## hexagonal ZnO(11-20) with a cubic CdS(111)A overlayer
ML-r²SCAN+rVV10 with HSE06 band edges results
valence-band offset (CdS minus ZnO): 0.52 eV